Within ML-r2SCAN+U, Ba2CuPuO6 (I4/m) is found to have a K0 of 109 GPa.
Cu2SrGa (I4/mmm) was studied in ML-r²SCAN, where its K0 equals 54 GPa.
orthorhombic CuInUS3 (Cmcm) was studied in ML-r2SCAN+U+rVV10, where its K0 equals 38.4 GPa.
hexagonal HfTaSe4 (P-6) was studied in ML-r2SCAN+rVV10, where its K0 equals 38.4 GPa.
Within ML-r2SCAN+rVV10, Ca2NiO (R3m) is found to have a K0 of 54 GPa.
monoclinic Y3Mg4TiB2Pd24 (C2/m) was studied in ML-r²SCAN, where its K0 equals 148 GPa.
Within ML-r2SCAN+rVV10, monoclinic AgBiGe2Se6 (C2/c) is found to have a K0 of 30.8 GPa.
orthorhombic La13Ga3Pt5 (Fmmm) was studied in ML-r²SCAN, where its K0 equals 50.9 GPa.
Within ML-r²SCAN, tetragonal La10Ir5Rh9 (P4/mmm) is found to have a K0 of 111 GPa.
tetragonal BiP(NH3)4O4 (I41/amd) was studied in ML-r2SCAN+rVV10, where its K0 equals 33.9 GPa.
Within ML-r²SCAN, rhombohedral Tl2CaS2 (R-3m) is found to have a K0 of 25.5 GPa.
La6MnSb2S14 (P3) was studied in ML-r²SCAN, where its K0 equals 53 GPa.
tetragonal Y2Pb2O5Se2 (I4/mmm) was studied in ML-r²SCAN, where its K0 equals 85 GPa.
Within ML-r2SCAN+rVV10, orthorhombic Ra2Y2O5 (Cmce) is found to have a K0 of 107 GPa.
Within ML-r²SCAN, tetragonal LaMg6Sn2 (P4/mmm) is found to have a K0 of 47.5 GPa.
monoclinic Rh2GaTe (P21/c) was studied in ML-r²SCAN, where its K0 equals 136 GPa.
orthorhombic ordered Zr0.25Ti0.75Si (Pmmn) was studied in ML-r²SCAN, where its K0 equals 149 GPa.
Within ML-r²SCAN, Ca2AgSb8 (P4/mmm) is found to have a K0 of 49.8 GPa.
cubic cesium hexachlorotellurate(IV) (Cs2TeCl6) (Fm-3m) was studied in ML-r²SCAN, where its K0 equals 11.4 GPa.
Within ML-r²SCAN, orthorhombic Zn32CoNi8Ge3 (Immm) is found to have a K0 of 113 GPa.
Within ML-r²SCAN, tetragonal Ni5Zn2Sb (I4/mmm) is found to have a K0 of 178 GPa.
rhombohedral Sr2Pb(SbO4)2 (R-3m) was studied in ML-PBEsol, where its K0 equals 81 GPa.
Within ML-r2SCAN+rVV10, Ca2Bi2Te5 (P-3m1) is found to have a K0 of 31.8 GPa.
Within ML-r²SCAN, monoclinic MnHg2W2SeS6 (Cc) is found to have a K0 of 32.5 GPa.